ML estimates for known or invented materials (not first-principles results).

Calculations on Zn6Zr5Ti (Immm) with ML-DFT-r2SCAN yield a reflectance (650 nm) of 55.4 %. Calculations on Al3Ni20Si6 (Fm-3m) with ML-DFT-r2SCAN yield a mean interband ε2 from 800 to 2500 nm of 45.9. With ML-DFT-r2SCAN, we obtain for Zn4Sc3Si4 (Immm) a highest plasma frequency of 3.90 eV. Calculations on Ba2SrYAu5S7 (I41/amd) (at 300 K) with ML-r²SCAN+rVV10 yield a heat capacity weighted anharmonic linewidth percent of frequency of 3.92. Calculations on Zn2MgLa (Fm-3m) with ML-DFT-r2SCAN yield a universal anisotropy index of 0.148. With ML-DFT-r2SCAN, we obtain for La5Co4 (P-3m1) a log moment slope with log volume of 1.28. Calculations on Zn5Ni3Mg2 (P-4m2) with ML-DFT-r2SCAN yield a permittivity at 633 nm (ε2) of 16.3. With ML-r²SCAN and HSE06, we obtain for W3La2O12 (C222) an ionic permittivity of 5.4. With ML-DFT-r2SCAN, we obtain for CdBaAsF (P4/nmm) a density of 6.02 g/cm³. With ML-DFT-r2SCAN, we obtain for Al3Rh2Sc2Ge (Cm) a states at the Fermi level of 0.499 per eV per atom. Calculations on InCaSc2N (P4/mmm) with ML-DFT-r2SCAN yield a lowest plasma frequency of 0.68 eV. Calculations on orthorhombic Cu2HgGeS4(010) covered by cubic ThN(111) with ML-r²SCAN+rVV10 yield an interface dipole of -1.53 eV.